1. bilayer CrOBr: ML-r²SCAN+rVV10 (remark: this method failed a lab check) work of separation 0.251 J/m²
2. amorphous arsenic-tellurium-selenium (15 at.% As, 55 at.% Te and 30 at.% Se): ML-r²SCAN+D3 (remark: a learned potential made the glass) formation energy 0.09 eV/atom
3. SnRh₂Ti₃ (P4/mmm): ML-DFT (r2SCAN) shear modulus 61 GPa
4. Pt₈Hg₃InY₃La₂ (Pc): ML-DFT (r2SCAN) estimated band gap 0.00 eV
5. Pnma Cr3C2(001) on Cmcm SnSe(010): ML-r²SCAN+rVV10 with HSE06 band edges (remark: this method failed a lab check) electron barrier -0.11 eV
6. MoCu₃O₆ (C2/c), migration of the molybdenum vacancy, ion charge: 3, path: the easiest: ML-HSE06 on a learned potential's paths migration barrier 2.12 eV
7. W(110) on Nb2C(01−12) (anti-CdI2 structure): ML-r²SCAN+rVV10 (remark: this method failed a lab check) work of separation 4.27 J/m²
8. Pb₄H₆O (P4₂/nmc): ML-hybrid DFT (HSE06) formation energy -0.12 eV per atom
9. P-3m1 HfS2(0001) on P-3m1 BaMg2Bi2(0001): ML-r²SCAN+rVV10 with HSE06 band edges valence offset (film less substrate) -1.95 eV
10. Sc₄Sr₃O₉(02-27) (R-3m), from the bulk band edges: ML-hybrid DFT (HSE06) ionization energy 5.04 eV
11. Fe11Mo5 (Pm-3m), Fe migration by the vacancy mechanism, path: the easiest: ML-r²SCAN on a learned potential's paths migration barrier 0.90 eV
12. PtOF2 (Pca21), Ni on Pt's site: ML-hybrid DFT (HSE06) (remark: further charges may be stable) transition level above valence band (0/-1) 0.64 eV